A fitted model's guesses for possibly hypothetical materials (not first-principles results)

TlHS4 (P-1), at 300 K / ML-r²SCAN+rVV10 / four phonon percent of heat carrying phonons scattering 20.9
BaCu4Ge (Cmmm) / ML-r²SCAN / elastic constant (C12) 50 GPa
Y19Co2P7Au7 (P-6m2) / ML-r²SCAN / estimated band gap with spin-orbit coupling 0.00 eV
SbNS (P21/c) / ML-r²SCAN+rVV10 shifted to the HSE06 gap / direct absorption at 589 nm 0.0 per μm
CsCaSbS4 (P21/m) / ML-r²SCAN+rVV10 / distance to the next conduction band 0.28 eV
SrSnN2 (Pna21) / ML-r²SCAN / estimated least direct gap with spin-orbit coupling 1.65 eV
SrPdPt2O6 (Cmmm) / ML-r²SCAN / mean phonon frequency 372 cm-1
Zr2O2SeS (P4/nmm) / ML-r²SCAN+rVV10 shifted to the HSE06 gap / estimated onset above band gap 0.737 eV
ZnIn4Ga6Ni3Ge2 (P-6m2) / ML-r²SCAN / interband ε2 (0.5 eV) 124
ZnHg2Br6Cl12 (P-1) / ML-r²SCAN+rVV10 shifted to the HSE06 gap / refractive index at 589 nm 2.14
CaPbTeO6 (P-31c) / ML-r²SCAN / distance to the next conduction band 0.60 eV
Rb7InTe4 (R-3m) / ML-r²SCAN+rVV10 / elastic constant (C33) 16 GPa